Surrogate-model predictions

Calculations on the O vacancy next to P substituting for O in baddeleyite-type HfO₂ with ML-hybrid DFT (HSE06) yield a binding energy (> 0 is attractive) for neutral pair from neutral constituents of 2.7 eV. Calculations on migration of the Ga interstitial in diamond-cubic C (charge state 0) with ML-hybrid DFT (HSE06) yield a migration barrier of 3.18 eV. Calculations on migration of the N(P)–V(P) pair in zinc-blende GaP (charge state -1) with ML-predicted DFT (r2SCAN) yield a migration barrier of 2.62 eV. With ML-predicted hybrid DFT (HSE06), we obtain for interstitial Co next to interstitial Fe in wurtzite GaN (P63mc) (remark: shallow levels aren't counted) a (+4/+3) charge transition level above the VBM of 0.11 eV. Calculations on N on O's site next to interstitial O in beta-Ga2O3 (C2/m) with estimated hybrid DFT (HSE06) (remark: shallow levels aren't counted) yield a (+2/+1) charge transition level above the VBM of 1.83 eV. With estimated DFT (r2SCAN), we obtain for migration of the Ba interstitial in corundum Al₂O₃ (charge state +2) a migration barrier of 3.16 eV. Calculations on P on C's site next to Sc on C's site in 3C-SiC (F-43m) with estimated hybrid DFT (HSE06) (remark: shallow levels aren't counted) yield a (+1/0) charge transition level below the CBM of 0.94 eV. With surrogate DFT (r2SCAN), we obtain for migration of the Sn interstitial in zinc-blende CdTe (charge state +2) a migration barrier of 0.89 eV. With ML-predicted hybrid DFT (HSE06), we obtain for interstitial Co next to interstitial Ga in zinc-blende GaAs (F-43m) (remark: shallow levels aren't counted) a (+2/+1) charge transition level above the VBM of 1.2 eV. Calculations on migration of the Ba(La)–V(La) pair in hexagonal La₂O₃ (charge state -4) with ML-DFT (r2SCAN) yield a migration barrier of 1.89 eV. With estimated hybrid DFT (HSE06), we obtain for interstitial vanadium next to interstitial Co in anatase TiO₂ a binding energy (> 0 is attractive) for Coᵢ⁺¹ + vanadiumᵢ⁺¹ → (Coᵢ–vanadiumᵢ)⁺² of 0.14 eV. With estimated hybrid DFT (HSE06), we obtain for P on N's site next to Zr on Si's site in beta-Si3N4 (P63/m) (remark: shallow levels aren't counted) a (+3/+2) charge transition level below the CBM of 5.07 eV. With ML-hybrid DFT (HSE06), we obtain for migration of the Ru interstitial in zinc-blende ZnS (charge state +4) a migration barrier of 1.68 eV. Calculations on interstitial vanadium next to interstitial Co in c-BN with surrogate hybrid DFT (HSE06) (remark: shallow levels aren't counted) yield a (+4/+3) charge transition level above the VBM of 1.06 eV. With ML-estimated DFT (r2SCAN), we obtain for migration of the As interstitial in bulk 2H-WSe₂ (charge state -1) a migration barrier of 1.1 eV. With ML-predicted hybrid DFT (HSE06), we obtain for Se substituting for O next to Nb substituting for Si in α-quartz SiO₂ (P3₂21) (remark: shallow levels aren't counted) a (+3/+2) charge transition level above the VBM of 0.44 eV.